1. tetragonal AgV4InSe8 (No. 139): ML-r2SCAN rms Fermi velocity 1.15 ×10⁵ m/s
2. Si4ZnSn3 (Pmmm): ML-r2SCAN rms Fermi velocity 8.9 ×10⁵ m/s
3. monoclinic MnCo3Bi (No. 15): ML-r2SCAN rms Fermi velocity 3.09 ×10⁵ m/s
4. Co2CuSi4 (C2/m): ML-r2SCAN rms Fermi velocity 6.11 ×10⁵ m/s